Estimates for ideal, clean interfaces

Task: estimate the ML-estimated r2SCAN+rVV10 result for PtO2 (010) on top of HfSe2 (0001).
Answer: work of interfacial separation 0.32 J m⁻²

Q: What does ML-estimated r2SCAN+rVV10 give for Pd2B (110) on top of HfS2 (0001) (remark: this method failed a lab check: work of separation)?
A: The work of interfacial separation is 0.91 J m⁻².

Q: What does ML-estimated r2SCAN+rVV10 give for Sn-terminated CaSnO3 (010) covered by Ru (0001) (remark: this method failed a lab check: a work of adhesion's change between two substrates)?
A: The work of separation (WoS) is 2.34 J m⁻².

Task: estimate the ML-estimated r2SCAN+rVV10 result for DyCl3 (021) on top of rhombohedral LaAlO3 (10-14).
Answer: work of interfacial separation 0.76 J m⁻²

Q: What does ML-estimated r2SCAN+rVV10 give for Pnma BaBr2(101) on P4/mmm K2PdCl4(111)?
A: The work of interfacial separation is 0.31 J m⁻².

Task: estimate the ML-estimated r2SCAN+rVV10 result for Pt2Ge3 (201) on top of Nb3Si2 (100).
Answer: work of interfacial separation 3.3 J m⁻²

Task: estimate the ML-estimated r2SCAN+rVV10 result for ZrTe3 (001) on top of MoSi2 (110).
Answer: work of interfacial separation 1.18 J m⁻²

Q: What does ML-estimated r2SCAN+rVV10 give for YbSi2 (10-11) on top of ScPdSb (110) (remark: this method failed a lab check: work of separation)?
A: The work of interfacial separation is 1.72 J m⁻².

Q: What does ML-estimated r2SCAN+rVV10 give for Ta (110) on top of LaPb3 (111)?
A: The work of interfacial separation is 2.53 J m⁻².

Q: What does ML-estimated r2SCAN+rVV10 give for WN (0001) on top of BaAg5 (0001)?
A: The work of interfacial separation is 3.01 J m⁻².

Task: estimate the ML-estimated r2SCAN+rVV10 result for Cu2GeTe3 (010) on top of RbTmO2 (0001) (remark: this method failed a lab check: work of separation).
Answer: work of interfacial separation 0.34 J m⁻²

Task: estimate the ML-estimated r2SCAN+rVV10 result for Pm-3m LuMg(110) on P3221 SiO2(10-10) (remark: this method failed a lab check: work of separation).
Answer: work of interfacial separation 3.64 J m⁻²

Q: What does ML-estimated r2SCAN+rVV10 give for Sr2Sn (100) on top of MgSiN2 (010)?
A: The work of interfacial separation is 1.11 J m⁻².

Task: estimate the ML-estimated r2SCAN+rVV10 result for Cs2TeCl6 (110) on top of AlSb (110).
Answer: work of interfacial separation 0.74 J m⁻²

Q: What does ML-estimated r2SCAN+rVV10 give for CdTe (110) on top of TbVO4 (100)?
A: The work of interfacial separation is 0.48 J m⁻².

Task: estimate the ML-estimated r2SCAN+rVV10 result for Tm (0001) on top of Ti3InN (111).
Answer: work of interfacial separation 3.43 J m⁻²

Q: What does ML-estimated r2SCAN+rVV10 give for La2O2Te (101) on top of CuRhO2 (10-14)?
A: The work of interfacial separation is 1.6 J m⁻².

Task: estimate the ML-estimated r2SCAN+rVV10 result for HoRh (110) on top of SrNbO3 (010).
Answer: work of interfacial separation 2.91 J m⁻²

Task: estimate the ML-estimated r2SCAN+rVV10 result for Li (110) on top of TiRu (100).
Answer: work of interfacial separation 2.64 J m⁻²

Task: estimate the ML-estimated r2SCAN+rVV10 result for Ir(111) on PdSi(011) (MnP structure) (remark: this method has passed no lab check, and failed one on pairs that react).
Answer: work of separation (WoS) 3.72 J m⁻²

Task: estimate the ML-estimated r2SCAN+rVV10 result for TiSi (110) covered by Ba (110) (remark: this method has passed no lab check, and failed one on pairs that react).
Answer: work of separation (WoS) 1.64 J m⁻²

Task: estimate the ML-estimated r2SCAN+rVV10 result for LaScO3 (100) on top of ScVO4 (101).
Answer: work of interfacial separation 1.5 J m⁻²

Task: estimate the ML-estimated r2SCAN+rVV10 result for Ti6Ge5 (011) on top of RbLaO2 (0001) (remark: this method failed a lab check: work of separation).
Answer: work of interfacial separation 0.39 J m⁻²

Task: estimate the ML-estimated r2SCAN+rVV10 result for LaPd3 (100) on top of ThCl4 (001) (remark: this method failed a lab check: work of separation).
Answer: work of interfacial separation 0.93 J m⁻²

Task: estimate the ML-estimated r2SCAN+rVV10 result for Bi4Se3 (0001) on top of GeSe (001) (remark: this method failed a lab check: work of separation).
Answer: work of interfacial separation 0.32 J m⁻²

Q: What does ML-estimated r2SCAN+rVV10 give for BaWO4 (001) on top of LaAsTe (101)?
A: The work of interfacial separation is 0.55 J m⁻².

Task: estimate the ML-estimated r2SCAN+rVV10 result for Er (10-11) on top of hexagonal MoTe2 (0001) (remark: this method failed a lab check: work of separation).
Answer: work of interfacial separation 1.75 J m⁻²

Task: estimate the ML-estimated r2SCAN+rVV10 result for Pt (100) on top of TbZn (110).
Answer: work of interfacial separation 4.85 J m⁻²

Q: What does ML-estimated r2SCAN+rVV10 give for TbTe (100) on top of AlSb (100) (remark: this method failed a lab check: work of separation)?
A: The work of interfacial separation is 1.11 J m⁻².

Q: What does ML-estimated r2SCAN+rVV10 give for PdAs2 (100) on top of Cs2HgO2 (001) (remark: this method failed a lab check: work of separation)?
A: The work of interfacial separation is 0.35 J m⁻².

Task: estimate the ML-estimated r2SCAN+rVV10 result for hexagonal GaN (0001)B on top of MgCl2 (0001).
Answer: work of interfacial separation 0.2 J m⁻²

Task: estimate the ML-estimated r2SCAN+rVV10 result for Ti (10-11) on top of TiO (20-1).
Answer: work of interfacial separation 3.45 J m⁻²